| Crystal | Symmetry | Method | Remark | Result |
|---|---|---|---|---|
| junction between Hg$_{0.0625}$Mg$_{0.9375}$Se and In$_{0.3125}$Ga$_{0.6875}$Sb, pseudomorphic on GaSb(001) | - | ML-HSE06 + spin-orbit coupling | this method failed a lab check | electron barrier from the first layer into the second -0.25 eV |
| Mg$_2$Se$_4$Si | I-42m, no. 121 | ML-r²SCAN+rVV10 | - | shear modulus 13.7 GPa |